# Values estimated by a neural network for known or invented materials (not calculations)

formula & symmetry & theory & bulk resistivity × electron mean free path [×10⁻¹⁶ Ω m²] \\
\hline
Co$_8$Ga$_3$InZrLa$_3$ & R$\bar{3}$m & ML-r²SCAN & 29.9 \\
monoclinic Li$_{2}$Ti$_{4}$N$_{5}$ & C2/m & ML-r²SCAN & 17.8 \\
Zr3Zn27Cu4Ni4 & C2 & ML-r²SCAN & 19.3 \\
trigonal Ac$_{4}$Cd$_{3}$In$_{5}$ & P3m1 & ML-r²SCAN & 60.0 \\
La2Ca16Zn & R3m & ML-r²SCAN & 53.4 \\
LaYMg2Sb4 & P4mm & ML-r²SCAN+rVV10 & 32.1 \\
tetragonal DyZr$_{3}$N$_{2}$ & I4/mmm & ML-r²SCAN & 16.2 \\
orthorhombic Mg$_{4}$Ag$_{11}$Be & Amm2 & ML-r²SCAN & 11.2 \\
VZr4 & Fmmm & ML-r²SCAN & 13.7 \\
La3Y9Hf8Ni8 & R-3m & ML-r²SCAN & 28.6 \\
monoclinic Ba$_{6}$MgRh$_{2}$ & P2$_{1}$/c & ML-r²SCAN & 51.4 \\
monoclinic BaCu$_{3}$Cr & P2$_{1}$/m & ML-r²SCAN & 32.5 \\
orthorhombic La$_{2}$Ag$_{2}$Sn & Cmmm & ML-r²SCAN & 18.2 \\
trigonal Hf$_{2}$V$_{3}$CrN & P3m1 & ML-r²SCAN & 24.6 \\
triclinic Y$_{7}$MgZr$_{3}$Zn$_{13}$ & P1 & ML-r²SCAN & 30.5 \\
cubic Co$_{2}$ZrS$_{4}$ & Fd-3m & ML-r²SCAN & 55.6 \\
La2Fe2Zn15 & R-3m & ML-r²SCAN & 30.5 \\
Nb2AgAs & Amm2 & ML-r²SCAN & 27.6 \\
Sr2Li3YbBi3 & P-1 & ML-r²SCAN & 432 \\
rhombohedral HfZn$_{3}$In$_{16}$Pt$_{2}$ & R3m & ML-r²SCAN & 18.9 \\
trigonal La$_{2}$Rh$_{3}$Cu & P-3m1 & ML-r²SCAN & 23.6 \\
orthorhombic AgSnGe$_{2}$Se$_{4}$ & Fmm2 & ML-r²SCAN & 28.5 \\
ZrNbNi6 & P-6m2 & ML-r²SCAN & 18.0 \\
rhombohedral MgAg$_{3}$Au$_{2}$ & R32 & ML-r²SCAN & 11.4 \\